* a-Hf0.9Mg0.1O1.9 on an InAlAs2 substrate: ML-r2SCAN with hybrid band edges (remark: a learned potential made the glass; this method failed a lab check) conduction band offset (Hf0.9Mg0.1O1.9 relative to InAlAs2) 1.90 eV
* glassy Si-Y-Al-O-N (cation ratio Si:Y:Al = 75:17:8, N/(N+O) = 0.36): ML-r2SCAN (remark: a learned potential made the glass) estimated electronic gap counting tail states 3.57 eV
* Ca7ErV7P8O46(120) surface [P2_1/c]: ML-r2SCAN γ_surf 0.67 J/m2
* MgHgSi2P4 [I-4]: ML-r2SCAN+rVV10 isotope-pure κ_ph at room temperature, averaged over directions (BTE, r2SCAN) 6.7 W m⁻¹ K⁻¹
* Pnma LaYO3(100)/P6_3/mmc SrCuAs(0001) stack, lattice match 3: ML-r2SCAN+rVV10 with HSE06 band edges valence band offset ΔE_v (positive if lower in SrCuAs) -4.55 eV
* Cmcm Fe3Al2Si4(010) on Im-3m V(111): ML-r2SCAN+rVV10 (remark: this method failed a lab check) W_sep 4.79 J/m2
* TlOBr [Pmmn]: ML-HSE06 estimated E_g 1.62 eV
* glassy Ge–As–Te–Se (27 at.% Ge, 37 at.% As, 13 at.% Te and 23 at.% Se): an ML model of a learned potential dens. 4.73 g/cm³
* SnZrO4(12-1) surface [C2/c]: ML-r2SCAN γ_surf 1.29 J/m2
* a-Si0.7Tm0.3O0.74N0.74 on a GaN substrate: ML-r2SCAN with hybrid band edges (remark: a learned potential made the glass; this method failed a lab check; 4f levels left out) conduction band offset (Si0.7Tm0.3O0.74N0.74 relative to GaN) 2.33 eV
* barium magnesium tungstate (Ba2MgWO6) [Fm-3m], K_Ba, under the most favorable growth conditions for the defect: ML-r2SCAN with HSE06 band edges (remark: further charges may be stable) defect formation energy at mid-gap 0.06 eV
* YAu3(001) surface [Pnma]: ML-RPBE energy of adsorption of OH (GGA-RPBE) -0.70 eV